Surrogate-model predictions

As on O's site next to La on Zr's site in monoclinic ZrO2 (P21/c) was studied in surrogate DFT-HSE06 (remark: shallow levels aren't counted), where its transition level above valence band (+4/+2) equals 2.01 eV.
Within surrogate DFT-HSE06, Sb on Ge's site next to interstitial Li in diamond-cubic Ge (Fd-3m) (remark: shallow levels aren't counted) is found to have a transition level above valence band (+2/0) of 0.64 eV.
Within ML-estimated DFT-HSE06, a Fe–Ti defect pair (Fe_Al–Ti_Al) in corundum (Al2O3) (remark: shallow levels aren't counted) is found to have a transition level above valence band (+1/0) of 3.55 eV.
A Fe–N defect pair (Fe_Ga–N_O) in InGaZnO4 (indium gallium zinc oxide) (P2/m) (long-range-ordered alloy) was studied in ML-predicted DFT-HSE06 (remark: shallow levels aren't counted), where its transition level above valence band (+3/0) equals 1.21 eV.